A fitted model's guesses for possibly hypothetical materials (not calculations)

| crystal | symmetry | case | theory | remark | result |
|---|---|---|---|---|---|
| K4Ba2Pb3 | #94 | - | ML-r²SCAN+rVV10 | - | hole mass 2.17 m_e |
| ZnGa2O4 (zinc gallate) | #74 | - | ML-r2SCAN meta-GGA | - | mean linear thermal expansion at 300 K 6.6 ppm/K |
| Im-3m Na(110) on Pm-3m YF3(110) | - | - | ML-r²SCAN+rVV10 | this method failed a lab check | work of separation 0.56 J/m² |
| glassy Si5As33Se62 (at.%) | - | - | an ML model of a learned potential | - | density 4.05 g/cm³ |
| La0.5Bi0.5ScO3/YSc0.75In0.25O3 heterojunction on SrTiO3(001) | - | - | an ML model of a dielectric-dependent hybrid + spin-orbit coupling | this method failed a lab check | hole barrier from the first layer into the second 0.97 eV |
| glassy TiO2–ZrO2–Al2O3 (67 mol% TiO2, 26.6 mol% ZrO2, 6.4 mol% Al2O3) | - | - | ML-r2SCAN meta-GGA | a learned potential made the glass | static dielectric constant 25.5 |
| CdGa4P4S | #160 | substitutional magnesium on the gallium site | ML-HSE06 hybrid DFT | further charges may be stable | transition level above valence band (0/-1) 0.06 eV |
| InGa3O6 | #2 | substitutional fluorine on the oxygen site, optimal growth conditions for forming the defect | ML-r²SCAN with HSE06 band edges | further charges may be stable | formation energy with Fermi level in mid gap -1.01 eV |
| Zn0.375Cd0.625Se/InAs0.75P0.25 on InP(001) | - | - | ML-HSE06 + spin-orbit coupling | this method failed a lab check | electron barrier from the first layer into the second -0.24 eV |
| BaZr0.5Ti0.5O3/KTaO3 heterojunction on NdGaO3(001) | - | - | an ML model of a dielectric-dependent hybrid + spin-orbit coupling | this method failed a lab check | hole barrier from the first layer into the second 0.25 eV |
| bilayer ZrTiSe4 | - | - | ML-r²SCAN+rVV10 | this method failed a lab check | work of separation 0.310 J/m² |
| TcHfC2 | P63/mmc | neutral C vacancy, C-rich | ML-r2SCAN meta-GGA | - | defect formation energy -0.02 eV |
| CdAs2 (100) deposited on Ta3N5 (001) | - | - | ML-r²SCAN+rVV10 with HSE06 band edges | - | valence offset (film less substrate) 1.08 eV |
| K2Ra(O2)2 | #139 | - | ML-r2SCAN meta-GGA | - | electronic permittivity by r2SCAN 2.94 |
| CsAlSnTe4 | P4/nbm | - | ML-r²SCAN+rVV10 | - | predicted band gap 0.97 eV |
| CuP2Se | #61 | substitutional fluorine on the selenium site | ML-r²SCAN+rVV10 with HSE06 band edges | further charges may be stable | transition level above valence band (0/-1) 0.64 eV |